Estimates from a network trained on simulations for real and hypothetical materials (not first-principles results):

- Ag2BaP2S7 (space group P-1): ML-DFT-r2SCAN CBM effective mass 1.47 mₑ
- SrLaCuOsO₆ (space group P3, No. 143): ML-DFT-r2SCAN estimated band-gap energy 0.54 eV
- YNi4P2 (space group P42/mnm): ML-DFT-r2SCAN ρ(300 K) 41.4 μΩ-cm
- Pnma HfSi(210) on Fd-3m La2Hf2O7(110): ML-r2SCAN+rVV10 with HSE06 band edges (remark: this method failed a lab check) Schottky barrier Φ_n 1.97 eV
- Ti2Hf3Ge4 (space group Pnma), (100) surface: ML-DFT-r2SCAN γ_surf 1.95 J m-2
- LiBaScS₃ (space group Cmcm, No. 63), T/K = 300: ML-DFT-r2SCAN isotopically pure κ_ph 3.10 W/mK
- BaTa₂As₂O₁₁ (space group R3̄m, No. 166): ML-r2SCAN+U estimated band-gap energy 3.44 eV
- RbZnScSe₃ (space group Cmcm, No. 63): ML-r2SCAN+rVV10 (remark: without LO-TO splitting) maximum zone-center phonon frequency (no LO-TO splitting) 279 cm^-1
- ZnGaAl₂ (space group P6₃/mmc, No. 194): ML-DFT-r2SCAN shear modulus 22.4 GPa
- PbTi₂O₆ (space group C2/m, No. 12), Pb_Ti + Ti_Pb antisite pair, charge: 0: ML-DFT-r2SCAN formation energy of a pair of neighbouring anti-site defects 1.84 eV
- Cs3CeY2Se6 (space group C2/m), Cs vacancy, in the growth that favours it most: ML-r2SCAN+rVV10 with HSE06 band edges (remark: further charges may be stable) energy of defect formation with the Fermi level at the gap centre 0.14 eV
- amorphous Ti42Ta32Cu26 oxide: ML-r2SCAN+rVV10 (remark: a learned potential made the glass) density ρ 5.93 g/cm3